# Predictions of a model fitted to DFT for possibly hypothetical materials (not simulated directly)

1. AgFe2CrO6 (P1), at 300 K: ML-r²SCAN+U lattice contribution to thermal conductivity in the isotopically pure limit 5.0 W m-1 K-1
2. CsBi5S8 (Cc): ML-r2SCAN meta-GGA isotropic average of the lattice thermal conductivity tensor at 300 K without isotopic disorder (phonon Boltzmann equation, r2SCAN meta-GGA) 0.51 W m-1 K-1
3. ZnInSbTe (R3m): ML-r²SCAN+rVV10 isotropic average of the lattice thermal conductivity tensor at 300 K without isotopic disorder (phonon Boltzmann equation, r2SCAN meta-GGA) 7.8 W m-1 K-1
4. CsK(SH)2 (Pm), calculated at 300 K: ML-r²SCAN+rVV10 lattice contribution to thermal conductivity in the isotopically pure limit 0.71 W m-1 K-1
5. Rb2Hg3Se2O2 (Pbcn), temperature: 300: ML-r2SCAN meta-GGA isotropic average of the lattice thermal conductivity tensor at 300 K without isotopic disorder (phonon Boltzmann equation, r2SCAN meta-GGA) 0.49 W m-1 K-1
6. Sc2SeS2 (Pnma), temperature: 300: ML-r2SCAN meta-GGA isotropic average of the lattice thermal conductivity tensor at 300 K without isotopic disorder (phonon Boltzmann equation, r2SCAN meta-GGA) 3.10 W m-1 K-1
7. Bi6Te3Se4O2 (Cc): ML-r²SCAN+rVV10 isotropic average of the lattice thermal conductivity tensor at 300 K without isotopic disorder (phonon Boltzmann equation, r2SCAN meta-GGA) 0.86 W m-1 K-1
8. CuNb3O8 (P2_1/c), temperature: 300: ML-r2SCAN meta-GGA isotropic average of the lattice thermal conductivity tensor at 300 K without isotopic disorder (phonon Boltzmann equation, r2SCAN meta-GGA) 2.01 W m-1 K-1
9. MgSc2Ga2O7 (P6_3mc), calculated at 300 K: ML-r2SCAN meta-GGA lattice contribution to thermal conductivity in the isotopically pure limit 16.0 W m-1 K-1
10. yttrium titanium tantalate (P312), temperature: 300: ML-r2SCAN meta-GGA isotropic average of the lattice thermal conductivity tensor at 300 K without isotopic disorder (phonon Boltzmann equation, r2SCAN meta-GGA) 4.8 W m-1 K-1
11. SrPdWO6 (P312), at 300 K: ML-r2SCAN meta-GGA lattice contribution to thermal conductivity in the isotopically pure limit 4.7 W m-1 K-1
12. Hf3Sn2S8 (C2/m), calculated at 300 K: ML-r²SCAN+rVV10 lattice contribution to thermal conductivity in the isotopically pure limit 1.55 W m-1 K-1
13. NaCo2InF8 (Pnc2), calculated at 300 K: ML-r²SCAN+U lattice contribution to thermal conductivity in the isotopically pure limit 2.52 W m-1 K-1
14. BaRaCa4O6 (P-3m1): ML-r2SCAN meta-GGA isotropic average of the lattice thermal conductivity tensor at 300 K without isotopic disorder (phonon Boltzmann equation, r2SCAN meta-GGA) 2.61 W m-1 K-1
15. Na2SrGeS4 (P4/mbm), calculated at 300 K: ML-r2SCAN meta-GGA lattice contribution to thermal conductivity in the isotopically pure limit 1.07 W m-1 K-1
16. MgTa2S4 (Imm2), temperature: 300: ML-r²SCAN+rVV10 isotropic average of the lattice thermal conductivity tensor at 300 K without isotopic disorder (phonon Boltzmann equation, r2SCAN meta-GGA) 15.7 W m-1 K-1